Machine-learning estimates, not calculations

Within surrogate r2SCAN+rVV10, cubic HfW2(110) on top of tetragonal RuO2(100) is found to have a work of separation of 6.23 J/m².

the K(110)/Al2O3(11−20) (corundum structure) interface was studied in surrogate r2SCAN+rVV10 (remark: this method failed a lab check: a work of adhesion's change between two substrates), where its work of separation equals 0.72 J/m².

cubic YPt3(100) on top of cubic SrPd2(111) was studied in surrogate r2SCAN+rVV10, where its work of separation equals 2.75 J/m².

Within surrogate r2SCAN+rVV10, hexagonal TaSi2(10-10) on top of cubic Mo(100) is found to have a work of separation of 5.05 J/m².

Within surrogate r2SCAN+rVV10, tetragonal Mo2N(001) on top of cubic ScS(100) is found to have a work of separation of 1.53 J/m².

Within surrogate r2SCAN+rVV10, hexagonal YB2(11-20) on top of orthorhombic ZnGeN2(010) (remark: this method failed a lab check: work of separation) is found to have a work of separation of 2.37 J/m².

tetragonal CoSn2(100) on top of tetragonal SrCu2O2(100) was studied in surrogate r2SCAN+rVV10 (remark: this method failed a lab check: work of separation), where its work of separation equals 1.09 J/m².

Within surrogate r2SCAN+rVV10, P63/mcm Hf5Ge3(10-10) on I4mm BaSrTi2O6(100) [perovskite (110)] (remark: this method failed a lab check: work of separation) is found to have a work of separation of 2.62 J/m².

Within surrogate r2SCAN+rVV10, I4/mmm TiAl3(101) on F-43m GaP(100) (remark: this method failed a lab check: work of separation) is found to have a work of separation of 2.53 J/m².

Within surrogate r2SCAN+rVV10, tetragonal CrO2(110) on top of cubic V(100) is found to have a work of separation of 5.24 J/m².

Within surrogate r2SCAN+rVV10, trigonal SiTe2(0001) on top of SiO2(101) (P4_12_12) (remark: this method failed a lab check: work of separation) is found to have a work of separation of 0.91 J/m².

Im-3m K(110) on Fm-3m HfO2(111) was studied in surrogate r2SCAN+rVV10 (remark: this method failed a lab check: work of separation), where its work of separation equals 0.65 J/m².

Within surrogate r2SCAN+rVV10, tetragonal Mo2N(100) on top of orthorhombic LaAsTe(001) (remark: this method failed a lab check: work of separation) is found to have a work of separation of 1.85 J/m².

the Zr(0001)/TaN-ended Ta2N(−12−11) (ε-Fe2N structure) interface was studied in surrogate r2SCAN+rVV10 (remark: this method has passed no lab check, and failed one on pairs that react), where its work of separation equals 4.41 J/m².

Within surrogate r2SCAN+rVV10, I4/mcm Ta2Ni(211) on Cmcm SrSn(010) is found to have a work of separation of 1.72 J/m².

Within surrogate r2SCAN+rVV10, hexagonal BaNiO3(10-10) on top of orthorhombic LiC(011) is found to have a work of separation of 0.6 J/m².

cubic Cu(100) on top of hexagonal Pt2Ge(10-10) was studied in surrogate r2SCAN+rVV10, where its work of separation equals 3.26 J/m².

Within surrogate r2SCAN+rVV10, tetragonal TiAlN2(001) [rock salt (100)] on top of cubic InSb(100) (remark: this method failed a lab check: work of separation) is found to have a work of separation of 1.17 J/m².

Within surrogate r2SCAN+rVV10, Pm-3m ScRh3(110) on Pn-3m Ag2O(110) (remark: this method failed a lab check: work of separation) is found to have a work of separation of 3.96 J/m².

Pa-3 MgSe2(100) on Pnma BiF3(010) was studied in surrogate r2SCAN+rVV10, where its work of separation equals 0.71 J/m².

tetragonal TiAlN2(001) [rock salt (100)] on top of monoclinic Ba2TiO4(001) was studied in surrogate r2SCAN+rVV10 (remark: this method failed a lab check: work of separation), where its work of separation equals 1.28 J/m².

cubic Rh(100) on top of tetragonal Mo2B(001) was studied in surrogate r2SCAN+rVV10, where its work of separation equals 6.2 J/m².

cubic Co2MnGa(100) on top of tetragonal W2B(211) was studied in surrogate r2SCAN+rVV10, where its work of separation equals 5.21 J/m².

Within surrogate r2SCAN+rVV10, hexagonal Pd2Ge(10-10) on top of cubic Li(100) is found to have a work of separation of 2.3 J/m².

the Re(0001)/RuO2(101) (rutile structure) interface was studied in surrogate r2SCAN+rVV10 (remark: this method has passed no lab check, and failed one on pairs that react), where its work of separation equals 3.48 J/m².

Within surrogate r2SCAN+rVV10, hexagonal Dy(10-11) on top of tetragonal TiAl3(112) is found to have a work of separation of 2.53 J/m².

Within surrogate r2SCAN+rVV10, Pm-3m LaMg(110) on Fm-3m Ag(111) is found to have a work of separation of 1.98 J/m².

Within surrogate r2SCAN+rVV10, rhombohedral NiS(11-20) on top of tetragonal Pa(101) is found to have a work of separation of 4.16 J/m².

Within surrogate r2SCAN+rVV10, cubic V(100) on top of cubic SrS(100) (remark: this method failed a lab check: work of separation) is found to have a work of separation of 1.07 J/m².

Within surrogate r2SCAN+rVV10, P4/mcc TaTe4(100) on I4/mmm Pt2Si(101) is found to have a work of separation of 1.14 J/m².

Within surrogate r2SCAN+rVV10, hexagonal MgB2(0001) on top of cubic Li(100) is found to have a work of separation of 3.86 J/m².

Within surrogate r2SCAN+rVV10, hexagonal SrPd5(0001) on top of rhombohedral InSe(0001) (remark: this method failed a lab check: work of separation) is found to have a work of separation of 1.16 J/m².